amorphous Ge46Si23Se31 / ML-hybrid DFT (HSE06) (remark: a learned potential made the glass) / predicted gap without tail states 1.72 eV
amorphous Sb54Sr27Y19 oxynitride with 12% N / ML-hybrid DFT (HSE06) (remark: a learned potential made the glass) / predicted gap with tail states 3.39 eV
amorphous Al0.48Si0.39Sr0.13O1.49N0.09 / ML-hybrid DFT (HSE06) (remark: a learned potential made the glass) / predicted gap with tail states 4.82 eV
amorphous Se60Te13Ge10S10Sb7 / ML-r2SCAN+D3 (remark: a learned potential made the glass) / predicted gap without tail states 1.40 eV
amorphous MgO-Al2O3-SiO2 (molar ratio 73.2:9.3:17.5) / ML-DFT (r2SCAN) (remark: a learned potential made the glass) / predicted gap with tail states 3.77 eV
amorphous Sc0.32Si0.3Al0.22Ti0.16O1.15N0.38 / ML-DFT (r2SCAN) (remark: a learned potential made the glass) / predicted gap with tail states 2.47 eV
amorphous Ga23Se66S11 / ML-r2SCAN+D3 (remark: a learned potential made the glass) / predicted gap without tail states 1.31 eV
amorphous Si37Al32Sr20Ta11 oxide / ML-DFT (r2SCAN) (remark: a learned potential made the glass) / predicted gap with tail states 4.25 eV
amorphous Te57Si19Se19Sb5 / ML-hybrid DFT (HSE06) (remark: a learned potential made the glass) / predicted gap without tail states 1.66 eV
amorphous As44S24Si19Te13 / ML-r2SCAN+D3 (remark: a learned potential made the glass) / predicted gap without tail states 1.59 eV
amorphous Ta54Si40Ti6 oxynitride with 6% N / ML-DFT (r2SCAN) (remark: a learned potential made the glass) / predicted gap with tail states 3.14 eV
amorphous Si0.55Mg0.26Y0.19O1.41N0.16 / ML-hybrid DFT (HSE06) (remark: a learned potential made the glass) / predicted gap with tail states 4.89 eV
amorphous La2O3-Ta2O5-TeO2 (molar ratio 37.5:29.2:33.3) / ML-DFT (r2SCAN) (remark: a learned potential made the glass) / predicted gap with tail states 3.46 eV
amorphous Ta2O5-SiO2-SrO (molar ratio 34.2:52.3:13.4) / ML-DFT (r2SCAN) (remark: a learned potential made the glass) / predicted gap with tail states 3.87 eV
amorphous Sb12Te11Ge13Se64 / ML-hybrid DFT (HSE06) (remark: a learned potential made the glass) / predicted gap without tail states 1.95 eV
amorphous Si69Sr22Sc9 oxide / ML-DFT (r2SCAN) (remark: a learned potential made the glass) / predicted gap with tail states 4.43 eV